Estimated by a model fitted to DFT

estimated r2SCAN+rVV10 run on Mo(110) on CoSi2(111) (fluorite structure) (remark: this method has passed no lab check, and failed one on pairs that react) finished: work of separation = 4.36 J/m²
estimated r2SCAN+rVV10 run on GaSe(0001) (P6_3/mmc) covered by tetragonal CuInTe2(001) finished: work of separation = 0.18 J/m²
estimated r2SCAN+rVV10 run on I41/amd Sn(110) on P-3m1 CaZn2As2(10-11) (remark: this method failed a lab check: work of separation) finished: work of separation = 0.59 J/m²
estimated r2SCAN+rVV10 run on tetragonal SrZnF4(001) covered by cubic K2SiF6(110) finished: work of separation = 0.55 J/m²
estimated r2SCAN+rVV10 run on orthorhombic Te2SO7(110) covered by rhombohedral Bi(01-12) (remark: this method failed a lab check: work of separation) finished: work of separation = 0.32 J/m²
estimated r2SCAN+rVV10 run on cubic Pt(111) covered by rhombohedral Zr3O(0001) finished: work of separation = 5.78 J/m²
estimated r2SCAN+rVV10 run on tetragonal AlInP2(100) [zincblende (110)] covered by hexagonal PtSb(10-10) (remark: this method failed a lab check: work of separation) finished: work of separation = 1.43 J/m²
estimated r2SCAN+rVV10 run on Al(111) on Nb2O5(100) (B-type pentoxide structure) (remark: this method failed a lab check: a work of adhesion's change between two substrates) finished: work of separation = 1.2 J/m²
estimated r2SCAN+rVV10 run on cubic CrN(100) covered by cubic CuCl(110) finished: work of separation = 0.87 J/m²
estimated r2SCAN+rVV10 run on hexagonal SrIn2P2(0001) covered by tetragonal Bi2O2Te(112) finished: work of separation = 1.12 J/m²
estimated r2SCAN+rVV10 run on cubic LaPt2(111) covered by orthorhombic Cu2GeTe3(121) finished: work of separation = 2.49 J/m²
estimated r2SCAN+rVV10 run on cubic Ta(110) covered by orthorhombic Pd2B(101) finished: work of separation = 4.57 J/m²
estimated r2SCAN+rVV10 run on Pa-3 MgTe2(100) on Fm-3m Cs2PbCl6(110) finished: work of separation = 0.45 J/m²
estimated r2SCAN+rVV10 run on R-3c Ni3C(11-23) on Fm-3m Ag(110) finished: work of separation = 2.44 J/m²
estimated r2SCAN+rVV10 run on rhombohedral RbTbSe2(0001) covered by hexagonal Co(0001) (remark: this method failed a lab check: work of separation) finished: work of separation = 0.46 J/m²
estimated r2SCAN+rVV10 run on orthorhombic SnWO4(010) covered by hexagonal Cd(10-10) (remark: this method failed a lab check: work of separation) finished: work of separation = 0.5 J/m²
estimated r2SCAN+rVV10 run on monoclinic Ni3Sn4(001) covered by orthorhombic CoB(210) finished: work of separation = 2.74 J/m²
estimated r2SCAN+rVV10 run on trigonal Sm2O2S(0001) covered by trigonal Pd3P2S8(0001) finished: work of separation = 0.26 J/m²
estimated r2SCAN+rVV10 run on cubic CaO(100) covered by cubic ScS(100) (remark: this method failed a lab check: work of separation) finished: work of separation = 0.53 J/m²
estimated r2SCAN+rVV10 run on tetragonal CuAl2(110) covered by trigonal TiSe2(0001) finished: work of separation = 0.86 J/m²
estimated r2SCAN+rVV10 run on tetragonal Si3Ge(110) [diamond structure (100)] covered by cubic LiTl(100) (remark: this method failed a lab check: work of separation) finished: work of separation = 1.65 J/m²
estimated r2SCAN+rVV10 run on cubic Al(110) covered by tetragonal Ta2B(001) finished: work of separation = 3.64 J/m²
estimated r2SCAN+rVV10 run on Pb(111)/Si-terminated La2SiO5(010) (X1 oxyorthosilicate type) stack (remark: this method failed a lab check: a work of adhesion's change between two substrates) finished: work of separation = 0.44 J/m²
estimated r2SCAN+rVV10 run on cubic NiMnSb(110) covered by cubic Al(111) finished: work of separation = 2.09 J/m²